Predictions of a model fitted to DFT for known or invented materials

We ran ML-r²SCAN on SrSi (space group Cmcm) and found that its bulk resistivity at room temperature is 41.1 uOhm cm.
When MnTa2F12 (space group P-1) is calculated with ML-HSE, the high-frequency relative permittivity is 2.19.
When a β-In0.25Al0.75GaO3/β-Ga0.75Al1.25O3 heterostructure, (010) orientation, at the in-plane lattice constant of β-Al0.25In0.25Ga1.5O3 is calculated with an ML model of a dielectric-dependent hybrid + spin-orbit coupling (remark: this method failed a lab check), the electron barrier from the first layer into the second layer is 0.73 eV.
We ran ML-r²SCAN on the RhPd2As6 (001) surface (space group Pbca) and found that its work function Φ is 5.00 eV.
We ran ML-r2SCAN+rVV10 on a cubic TiC(100)/monoclinic HgCdO2(11-1) stack (remark: this method failed a lab check) and found that its work of separation is 1.22 J m⁻².
We ran ML-r2SCAN+rVV10 on a WSi2(110) contact to 1L PtTe2 and found that its unrelaxed separation energy per unit area is 1.37 J m⁻².
When a-Al-Si-Ta-O-N (cation ratio Al:Si:Ta = 48:37:15, N/(N+O) = 0.14) is calculated with ML-r²SCAN (remark: a learned potential made the glass), the predicted energy gap including band tails is 3.18 eV.
We ran ML-r²SCAN on a crystalline Zr3Mg/amorphous Al2O3 gate stack, interfacial oxygen 7 nm⁻² (remark: a learned potential made the glass; this method failed a lab check) and found that its WF_eff is 3.35 eV.
When BaIr2As2 (space group Amm2) is calculated with ML-r²SCAN, the shear modulus is 40.5 GPa.
When Ba4Zr3Co10Cu5Si8 (space group Pm) is calculated with ML-r²SCAN, the shear modulus is 43.5 GPa.
When the (110) surface of YbAg8Mg16Ga7Te32 (space group I-42m) is calculated with ML-r²SCAN, the E_surf is 0.37 J m⁻².
When the La8PdTa6TeO32 (001) surface (space group P1) is calculated with ML-r²SCAN, the E_surf is 1.08 J m⁻².
We ran ML-r²SCAN on Ba8Sr2In (space group P-1) and found that its plasma frequency ω_p is 1.08 eV.
We ran ML-HSE06 + spin-orbit coupling on a Mg0.375Cd0.125Zn0.5O/Ga0.5Al0.5N heterostructure, (0001) orientation, at the in-plane lattice constant of GaN (remark: this method failed a lab check) and found that its hole barrier from the first layer into the second layer is 0.12 eV.
We ran ML-r2SCAN+D3 on a-As–Sb–Te–Se (27 at.% As, 6 at.% Sb, 27 at.% Te and 40 at.% Se) (remark: a learned potential made the glass) and found that its formation energy is 0.02 eV atom⁻¹.
When Ta2Nb5Ga (space group I4/mmm) is calculated with ML-r²SCAN, the formation enthalpy is -0.08 eV atom⁻¹.